Machine-learning estimates, not calculations

1. CdTe (F-43m), 0 state of Ti_Cd bound to a nearest-neighbour Cd vacancy, zinc-blende: ML-predicted r2SCAN hopping barrier for long-range diffusion 1.36 eV
2. diamond, substitutional Al on the C site next to Ga on the C sublattice: surrogate HSE06 binding energy for Al_C(-1) + Ga_C(-1) → Al_C–Ga_C(-2) -3.47 eV
3. zircon-type ZrSiO4, Cl_O-N_O complex: ML-estimated HSE06 binding energy (attraction positive) for Cl_O(+1) + N_O(+2) → Cl_O–N_O(+3) -0.23 eV
4. bcc Nb, Re on the Nb site paired with a Nb vacancy: ML-estimated r2SCAN hopping barrier for long-range diffusion 1.7 eV
5. β-Ga2O3, Ca_Ga-V_Ga complex: ML-predicted HSE06 stabilization energy of the pair in Ca_Ga(-1) + v_Ga(+1) → Ca_Ga–v_Ga(0) 0.91 eV
6. 4H-SiC, As on Si's site next to Se on Si's site: ML-predicted HSE06 (remark: shallow levels aren't counted) transition level above valence band (+3/+2) 1.37 eV
7. wurtzite gallium(III) nitride (P63mc), pair made of Hf substituting for Ga and an interstitial vanadium atom: estimated HSE06 hybrid DFT pairing energy (neutral pair from neutral constituents, isolated defects minus complex) 0.59 eV
8. 2H-MoS2 (P63/mmc), W at a site normally held by Mo adjacent to an interstitial O atom: estimated HSE06 complex binding energy with E_F at mid-gap -0.04 eV
9. rock-salt MgO, Sc on the Mg sublattice next to interstitial Li: ML-HSE06 binding energy for all-neutral constituents 0.55 eV
10. Si2N2O (Cmc21), single N atom replacing O next to Y on the Si sublattice: ML-predicted HSE06 charge-conserving binding energy for N_O(-1) + Y_Si(-1) → N_O–Y_Si(-2) -1.3 eV
11. cubic In2O3, Al occupying one In site next to the Ca-on-In substitution: ML-estimated HSE06 (remark: shallow levels aren't counted) transition level above valence band (+1/0) 0.5 eV
12. alpha-quartz silica (P3_221), pair made of an interstitial vanadium atom and substitutional Lu on the Si site: surrogate HSE06 binding energy of the complex (energy cost of separating the pair) for p-type limit, E_F = E_v 0.78 eV
13. ZnTe (F-43m), Pt(i), q = 0, zinc-blende: estimated r2SCAN hopping barrier for long-range diffusion 0.64 eV
14. wurtzite AlN, Ga substituting for N as a nearest neighbour of a single H interstitial: surrogate HSE06 binding energy with pair and constituents neutral 2.48 eV
15. monoclinic ZrO2 (P21/c), W on Zr's site next to interstitial Cr: surrogate HSE06 binding energy (positive if they attract) (Fermi level at mid-gap) -0.1 eV
16. rutile SnO2 (P42/mnm), nearest-neighbor pair of a Cl interstitial and a Ca_Sn substitution: surrogate HSE06 binding energy at E_F = the valence band's top 1.04 eV
17. HfSiO4 (I41/amd), Sr occupying one Hf site as a nearest neighbour of one Te atom in place of a host O atom: surrogate HSE06 binding energy for Sr_Hf(0) + Te_O(+2) → Sr_Hf–Te_O(+2) 3.59 eV
18. zinc-blende GaAs, single Mg atom replacing Ga in the first coordination shell of a single Mn interstitial: estimated HSE06 (remark: shallow levels aren't counted) +1/0 level relative to the VBM 0.69 eV
19. YF3, Sb(i) in the +1 charge state, orthorhombic: ML-estimated HSE06 migration barrier 0.9 eV
20. rhombohedral LaAlO3, Mo_La-Ti_La complex: ML-predicted HSE06 (remark: shallow levels aren't counted) ε(+4/+3) − E_V 1.89 eV
21. wurtzite BeO (P63mc), Ga_Be substitutional defect and a single C atom replacing O side by side: estimated HSE06 (remark: shallow levels aren't counted) transition level above valence band (0/-1) 3.94 eV
22. theta-Al2O3 (C2/m), nearest-neighbour pair of Mo substituting for Al and a single Cl atom replacing O: surrogate HSE06 fixed-charge binding energy (q = -2) 1.71 eV
23. diamond cubic Si (Fd-3m), Pd_Si substitutional defect immediately neighbouring the S-on-Si substitution: surrogate HSE06 fixed-charge binding energy (q = +1) 1.54 eV
24. fcc Au, vacancy-assisted Zr on Au sites (with V_Au): surrogate r2SCAN migration enthalpy 1.03 eV
25. anatase TiO2, nearest-neighbour configuration of Ca substituting for Ti and Mg on the Ti sublattice: estimated HSE06 (remark: shallow levels aren't counted) +1/0 level, VBM-referenced 0.79 eV
26. Y3Al5O12, diffusing Pd interstitials [+2], garnet: ML-predicted r2SCAN migration barrier 0.9 eV
27. zinc-blende BN, Ta on B's site next to a vacancy of B: estimated HSE06 energy released by the reaction Ta_B(+1) + v_B(-2) → Ta_B–v_B(-1) 4.9 eV
28. zinc-blende InP, substitutional P on the In site adjacent to an extra Co atom between lattice sites: ML-HSE06 (remark: shallow levels aren't counted) ε(+2/+1) − E_V 0.47 eV
29. A-La2O3, Sc on the La sublattice and Hf on the La sublattice side by side: ML-estimated HSE06 (remark: shallow levels aren't counted) (+2/+1) level measured from the valence band maximum 0.47 eV
30. Hf0.5Zr0.5O2 in hafnia's polar orthorhombic form, with Hf and Zr in alternate (001) planes, Zn replacing a Zr atom paired with a V_Hf vacancy: ML-HSE06 (remark: shallow levels aren't counted) 0/-1 thermodynamic level below the CBM 4.27 eV
31. crystalline InGaZnO4, with Ga and Zn ordered in rows, Ga_Zn substitution next to manganese in place of one zinc atom: surrogate HSE06 (remark: shallow levels aren't counted) E_C − ε(+2/+1) 2.2 eV
32. GeO2 (P3121), bromine hopping via vacancies, α-quartz, on O's site, paired with a vacancy of O, charge +3: surrogate r2SCAN migration enthalpy 2.67 eV